Estimated by a model fitted to DFT

- diamond (C), complex of a Sb_C substitution and a Ni interstitial: ML-predicted HSE06 (remark: shallow levels aren't counted) CBM-referenced depth of ε(0/-1) 0.1 eV
- zinc-blende AlAs, Sn_Al-Fe_i complex: estimated HSE06 (remark: shallow levels aren't counted) transition level below conduction band (+2/+1) 1.49 eV
- HfSiO4 (I41/amd), Al substituting for Hf paired with a Zn atom occupying a Si site: estimated HSE06 (remark: shallow levels aren't counted) CBM-referenced depth of ε(-1/-2) 5.37 eV
- rutile SnO2, Mg_Sn substitutional defect as a nearest neighbour of substitutional Mg on the Sn site: surrogate HSE06 (remark: shallow levels aren't counted) transition level below conduction band (-1/-2) 1.25 eV
- bulk 2H-WS2, substitutional potassium on the tungsten sublattice next to oxygen at a sulfur site: ML-predicted HSE06 (remark: shallow levels aren't counted) transition level below conduction band (-1/-2) 0.65 eV
- InGaZnO4 (P2/m), Y at a Ga site beside N replacing an O atom, an ordered alloy: ML-HSE06 (remark: shallow levels aren't counted) energy of the +2/0 transition below the conduction band bottom 1.88 eV
- anatase (TiO2), Si on Ti's site next to a vacancy of Ti: ML-predicted HSE06 (remark: shallow levels aren't counted) +1/0 level below the conduction band minimum 2.82 eV
- tetragonal SnO, substitutional As on the O site directly beside a single F interstitial: surrogate HSE06 (remark: shallow levels aren't counted) charge transition level (0/-1) below the conduction band minimum 0.11 eV
- monoclinic HfO2, Be-on-Hf substitution adjacent to an extra Hf atom between lattice sites: ML-estimated HSE06 (remark: shallow levels aren't counted) -1/-2 thermodynamic level below the CBM 0.36 eV
- alpha-Al2O3 (R-3c), C on O's site next to Sn on Al's site: ML-predicted HSE06 (remark: shallow levels aren't counted) transition level below conduction band (+4/+3) 6.78 eV
- diamond cubic Si (Fd-3m), Be on Si's site next to a vacancy of Si: estimated HSE06 (remark: shallow levels aren't counted) distance of the -1/-2 level below the conduction band 0.27 eV
- cubic Y2O3 (Ia-3), interstitial Li atom and an interstitial Cl atom on neighbouring sites: surrogate HSE06 (remark: shallow levels aren't counted) charge transition level (0/-1) below the conduction band minimum 0.05 eV
- β-Ga2O3 (C2/m), C substituting for O and one N atom in place of a host O atom side by side: estimated HSE06 (remark: shallow levels aren't counted) +5/+4 transition level relative to the CBM (downward) 3.53 eV
- cubic BN, nearest-neighbour pair of the Ag-on-B substitution and a single F atom replacing N: ML-HSE06 (remark: shallow levels aren't counted) charge transition level (+1/0) below the conduction band minimum 4.44 eV
- hexagonal La2O3, O at an interstitial site and P at a site normally held by O on neighbouring sites: ML-predicted HSE06 (remark: shallow levels aren't counted) -1/-3 transition level relative to the CBM (downward) 1.95 eV
- low quartz (SiO2), nearest-neighbour configuration of the C_O substitutional defect and an extra Si atom between lattice sites: surrogate HSE06 (remark: shallow levels aren't counted) CBM-referenced depth of ε(0/-1) 1.09 eV
- zinc-blende InP, Al_In-Re_In pair: surrogate HSE06 (remark: shallow levels aren't counted) +1/0 level below the conduction band minimum 0.29 eV
- Hf0.5Zr0.5O2 in hafnia's polar orthorhombic form, with Hf and Zr in alternate (001) planes, Mg_Zr substitution next to an O interstitial: ML-predicted HSE06 (remark: shallow levels aren't counted) depth of the +1/0 level below the CBM 4.72 eV
- cuprite Cu2O, C on Cu's site next to Sn on Cu's site: ML-estimated HSE06 (remark: shallow levels aren't counted) CBM-referenced depth of ε(+1/0) 1.02 eV
- bulk 2H-MoS2, complex of a single Na atom replacing Mo and a single P atom replacing Mo at nearest-neighbour separation: estimated HSE06 (remark: shallow levels aren't counted) -2/-3 thermodynamic level below the CBM 0.31 eV
- β-Si3N4 (P63/m), Fe replacing a Si atom next to Ge in place of one Si atom: surrogate HSE06 (remark: shallow levels aren't counted) E_C − ε(-2/-4) 0.33 eV
- C-type Sc2O3, Fe_Sc-P_O pair: estimated HSE06 (remark: shallow levels aren't counted) charge transition level (+2/0) below the conduction band minimum 2.8 eV
- wurtzite AlN (P63mc), tellurium replacing a nitrogen atom beside a Ga_Al substitution: estimated HSE06 (remark: shallow levels aren't counted) E_C − ε(0/-1) 0.27 eV
- zinc-blende GaP, nearest-neighbour pair of Si on the P sublattice and the W-on-Ga substitution: ML-predicted HSE06 (remark: shallow levels aren't counted) transition level below conduction band (+1/0) 1.24 eV
- MgO (Fm-3m), Al at a Mg site next to Mg on the O site: ML-predicted HSE06 (remark: shallow levels aren't counted) E_C − ε(0/-1) 1.92 eV
- rutile GeO2, As-on-Ge substitution as a nearest neighbour of one P atom in place of a host O atom: ML-estimated HSE06 (remark: shallow levels aren't counted) distance of the +6/+4 level below the conduction band 3.15 eV
- bixbyite In2O3, missing O atom beside Zn substituting for In: estimated HSE06 (remark: shallow levels aren't counted) distance of the +2/+1 level below the conduction band 2.38 eV
- wurtzite ZnO (P63mc), complex of a Sb atom occupying a Zn site and interstitial H: ML-estimated HSE06 (remark: shallow levels aren't counted) energy of the +1/0 transition below the conduction band bottom 0.13 eV
- 4H-SiC, complex of an interstitial H atom and substitutional Ni on the Si site at nearest-neighbour separation: estimated HSE06 (remark: shallow levels aren't counted) distance of the +1/0 level below the conduction band 2.78 eV
- monoclinic ZrO2, Li_Zr-Ti_Zr pair: ML-HSE06 (remark: shallow levels aren't counted) transition level below conduction band (-3/-4) 0.72 eV
- fluorite CeO2, interstitial H atom next to the Al-on-Ce substitution: surrogate HSE06 (remark: shallow levels aren't counted) charge transition level (0/-1) below the conduction band minimum 0.05 eV
- α-GaN, N-on-Ga substitution adjacent to N occupying one Ga site: estimated HSE06 (remark: shallow levels aren't counted) transition level below conduction band (-1/-2) 0.14 eV